Predictions of a model fitted to DFT for possibly hypothetical materials (not calculations).

ML-DD-RSH-CAM predicts that a F atom occupying a S lattice site (FS) in hafnium sulfide HfS3 [P21/m] (remark: further charges may be stable) has a transition level above valence band (0/-1) of 2.09 eV.
ML-HSE06 gives As vacancy in GaAlAs2 [Pmc21] (remark: further charges may be stable) a transition level above valence band (0/-1) of 1.05 eV.
ML-DD-RSH-CAM gives a Li atom occupying a Zn lattice site (LiZn) in Cs-Ag-Zn-Bi compound Cs2Ag2ZnBi2 [C2/m] (remark: further charges may be stable) a transition level above valence band (0/-1) of 0.46 eV.
ML-r²SCAN with HSE06 band edges gives interstitial O (O_i) in Y2Si2O7 [C2/m] (remark: further charges may be stable) a transition level above valence band (0/-1) of 2.70 eV.
ML-r²SCAN gives Ag vacancy in Cs5Li6Ag9S10 [C2/m] (remark: further charges may be stable) a transition level above valence band (0/-1) of 0.25 eV.
ML-r²SCAN+rVV10 with HSE06 band edges predicts that interstitial S (S_i) in aluminum mercury bismuth sulfide Al7HgBi3S16 [Pc] (remark: further charges may be stable) has a transition level above valence band (0/-1) of 2.08 eV.
ML-HSE06 gives a P atom occupying a S lattice site (PS) in Ag3AsS4 [Pmn21] (remark: further charges may be stable) a transition level above valence band (0/-1) of 0.93 eV.
ML-r²SCAN+rVV10 with HSE06 band edges gives C on O's site in Sn3O2Br2 [Cmcm] (remark: further charges may be stable) a transition level above valence band (0/-1) of 0.64 eV.
ML-r²SCAN with HSE06 band edges gives interstitial O (O_i) in Ca2GeO4 [P21/c] (remark: further charges may be stable) a transition level above valence band (0/-1) of 2.74 eV.
ML-r²SCAN with HSE06 band edges gives a C atom occupying an O lattice site (CO) in aluminum tin oxide Al2Sn2O7 [C2/c] (remark: further charges may be stable) a transition level above valence band (0/-1) of 3.24 eV.
ML-HSE06 predicts that N on O's site in InGeO3 [P-31m] (remark: further charges may be stable) has a transition level above valence band (0/-1) of 1.72 eV.
ML-r²SCAN with HSE06 band edges gives N on S's site in Cu2Al2TeS3 [C2] (remark: further charges may be stable) a transition level above valence band (0/-1) of 0.45 eV.
ML-HSE06 predicts that a N atom occupying an O lattice site (NO) in titanium tin oxide TiSnO4 [I41md] (remark: further charges may be stable) has a transition level above valence band (0/-1) of 1.60 eV.
ML-r²SCAN with HSE06 band edges predicts that Pd on Zr's site in ZrO2 [P21/c] (remark: further charges may be stable) has a transition level above valence band (0/-1) of 2.24 eV.
ML-HSE06 gives a vanadium atom occupying a Hf lattice site in HfSiO4 [I41/amd] (remark: further charges may be stable) a transition level above valence band (0/-1) of 2.57 eV.
ML-DD-RSH-CAM gives interstitial Ta (Ta_i) in indium tantalum oxide InTaO4 [C2/c] (remark: further charges may be stable) a transition level above valence band (0/-1) of 5.36 eV.
ML-r²SCAN with HSE06 band edges gives a Ba atom occupying a Sr lattice site (BaSr) in strontium zinc oxide Sr3ZnO4 [Cmmm] (remark: further charges may be stable) a transition level above valence band (0/-1) of 3.84 eV.
ML-DD-RSH-CAM gives a Sn atom occupying a Sb lattice site (SnSb) in BiSb7Te12 [C2/m] (remark: further charges may be stable) a transition level above valence band (0/-1) of 0.00 eV.
ML-r²SCAN with HSE06 band edges gives interstitial N (N_i) in scandium tungsten nitride ScWN3 [C2/c] (remark: further charges may be stable) a transition level above valence band (0/-1) of 1.94 eV.
ML-r²SCAN+rVV10 with HSE06 band edges gives a Ni atom occupying a Mg lattice site (NiMg) in ordered MgTe0.5Se0.5 [P-4m2] (remark: further charges may be stable) a transition level above valence band (0/-1) of 2.11 eV.
ML-r²SCAN with HSE06 band edges predicts that a C atom occupying a P lattice site (CP) in zinc tin phosphide ZnSnP2 [I-42d] (remark: further charges may be stable) has a transition level above valence band (0/-1) of 0.02 eV.
ML-r²SCAN with HSE06 band edges predicts that As on N's site in InAl7N8 [Cm] (remark: further charges may be stable) has a transition level above valence band (0/-1) of 4.68 eV.
ML-HSE06 gives a Rh atom occupying a Sr lattice site (RhSr) in strontium chloride SrCl2 [Fm-3m] (remark: further charges may be stable) a transition level above valence band (0/-1) of 4.05 eV.
ML-HSE06 predicts that a Se-site vacancy (VSe) in TlScSiSeS3 [P212121] (remark: further charges may be stable) has a transition level above valence band (0/-1) of 2.36 eV.
ML-HSE06 predicts that an Al atom occupying a Hf lattice site (AlHf) in hafnium oxide HfO2 [P21/c] (remark: further charges may be stable) has a transition level above valence band (0/-1) of 0.87 eV.
ML-HSE06 gives an Al atom occupying a Si lattice site (AlSi) in ordered SiSe0.5S1.5 [Cm] (remark: further charges may be stable) a transition level above valence band (0/-1) of 0.79 eV.
ML-r²SCAN with HSE06 band edges gives a Cr atom occupying a Ga lattice site (CrGa) in CuGaSeS [I212121] (remark: further charges may be stable) a transition level above valence band (0/-1) of 1.21 eV.
ML-DD-RSH-CAM gives a K atom occupying a Ba lattice site (KBa) in BaAl2GeS6 [P1] (remark: further charges may be stable) a transition level above valence band (0/-1) of 0.93 eV.
ML-r²SCAN with HSE06 band edges gives a Ni atom occupying a Zn lattice site (NiZn) in calcium copper zinc phosphide Ca2CuZn2P3 [P63/mmc] (remark: further charges may be stable) a transition level above valence band (0/-1) of 0.14 eV.
ML-HSE06 predicts that a P-on-Ca antisite defect (PCa) in calcium zinc phosphide Ca2ZnP2 [Cmc21] (remark: further charges may be stable) has a transition level above valence band (0/-1) of 0.93 eV.
ML-HSE06 gives a S-on-Sb antisite defect (SSb) in ordered Sb2Se0.5S2.5 [Pmn21] (remark: further charges may be stable) a transition level above valence band (0/-1) of 0.60 eV.
ML-HSE06 predicts that a Li atom occupying a Be lattice site (LiBe) in beryllium selenide BeSe [F-43m] (remark: further charges may be stable) has a transition level above valence band (0/-1) of 0.31 eV.